ML estimates for possibly hypothetical materials (not calculations).

compound  symmetry  system  theory  remark  result
ScCoTcBiSe6  P-6  -  ML-r2SCAN+U  -  shear modulus G 22.8 GPa
amorphous Zr35B13N52 (at.%)  -  -  ML-r2SCAN  a learned potential made the glass; the modulus is about 15% above a fully relaxed glass's  elastic modulus 160 GPa
Na3PaGe2Te6  C2/m  carriers: electrons  ML-HSE06 with spin-orbit coupling where it matters, over all directions  -  CBM effective mass 15.9 m_0
interface between ruthenium aluminide (110) and ditungsten carbide (101) (ζ-Fe2N structure)  -  -  ML-r2SCAN+rVV10  this method failed a lab check  work of separation 4.19 J m-2
P4/mmm BaNb4O6(001) on I-42d CuInS2(101)  -  -  ML-r2SCAN+rVV10  this method failed a lab check  work of separation 0.98 J m-2
ZnSn(BO3)2  R-3  Zn–Sn exchange defect, charge: 0  ML-r2SCAN  -  formation energy of a close antisite pair 1.47 eV
ZnO  P63mc  interstitial Mn  an ML model of the study of a defect (r2SCAN, against HSE06's band edges)  further charges may be stable  energy of formation of the defect with the Fermi energy at the gap centre, in the growth limit that favours it 0.76 eV
CdBeTe2  I-42d  cobalt incorporated on the cadmium sublattice (Co_Cd)  ML-HSE06  further charges may be stable  acceptor ionization energy (0/−1) 1.58 eV
RbSb5Te8  C2/m  -  ML-HSE06  -  formation energy -0.25 eV/atom
AsSe  Fm-3m  As–Se exchange defect, charge: 0  ML-r2SCAN+rVV10  -  formation energy of a close antisite pair 0.13 eV
Na3BaCa2As2P  Amm2  -  ML-r2SCAN+rVV10  -  effective hole mass 0.54 m_0
AlTlGa7Ag7O16  C2/m  -  ML-PBE0  without LO-TO splitting  highest-frequency Γ mode without LO–TO splitting 734 1/cm
Y10Sc5Mn3Bi6  Pbam  -  ML-r2SCAN  -  formation energy -0.60 eV/atom
Be2FeSbN4  Pm  -  ML-r2SCAN+rVV10  -  predicted E_gap 1.14 eV
MgScO(BO3)  Pnma  -  ML-r2SCAN  -  static dielectric constant ε_0 11.2
Sb7GaP2  I4/mmm  -  ML-r2SCAN  -  B_0 56 GPa
Ga2GeO6  P42/mnm  -  ML-r2SCAN+U  -  B_0 230 GPa
two-layer PtF4 slab  -  -  ML-r2SCAN+rVV10  this method failed a lab check  work of separation 0.307 J m-2
amorphous (SiO2)0.907(Y2O3)0.066(Ta2O5)0.027  -  -  ML-HSE06  a learned potential made the glass  predicted gap with tail states 5.77 eV
CsLiCeS3  P21/m  -  ML-HSE06  -  clamped-ion dielectric permittivity ε(∞) 4.60
Ta4NiH5  I-4m2  -  ML-r2SCAN  -  formation energy -0.15 eV/atom
Rb5Ag3O4  Cmcm  -  ML-r2SCAN+U  -  formation energy -0.97 eV/atom
CsIr2Te4  Pm  -  ML-r2SCAN+rVV10  -  predicted E_gap 0.00 eV
Cs2NaPO4  P21/m  -  ML-HSE06  without LO-TO splitting  highest-frequency Γ mode without LO–TO splitting 1044 1/cm
In0.125Al0.5625Ga0.3125N–AlxGa1−xN (x = 0.6875) heterointerface, (10−10) orientation, at the in-plane lattice constant of Al0.1875Ga0.8125N  -  -  ML-HSE06+SOC  this method failed a lab check  conduction band offset E_c(Al0.6875Ga0.3125N) − E_c(In0.125Al0.5625Ga0.3125N) 0.53 eV
KCo(SeO4)2  P-1  -  ML-r2SCAN+U  -  CBM effective mass 12.6 m_0
AuSr5Ge5N2  Pmmn  neutral N vacancy, N-rich  ML-r2SCAN  -  E_f 1.56 eV
La(111) on V2O5(001) (shcherbinaite structure)  -  -  ML-r2SCAN+rVV10 with HSE06 band edges  -  Schottky barrier to the conduction band 0.42 eV
InAs1−xPx (x = 0.3125)–In0.375Al0.25Ga0.375As0.25Sb0.75 heterointerface, (110) orientation, at the in-plane lattice constant of GaSb  -  -  ML-HSE06+SOC  this method failed a lab check  valence band offset E_v(InAs0.6875P0.3125) − E_v(In0.375Al0.25Ga0.375As0.25Sb0.75) -0.52 eV
gallium nitride with a Be0.7Si0.3O1.3 overlayer  -  -  ML-r2SCAN with hybrid band edges  a learned potential made the glass; this method failed a lab check  conduction band offset E_c(Be0.7Si0.3O1.3) − E_c(GaN) 3.63 eV
CaPdO3  R-3  -  ML-r2SCAN+U and HSE06  -  static dielectric constant ε_0 11.0
Y(BH4)3  Fm-3c  -  ML-r2SCAN  -  B_0 34.0 GPa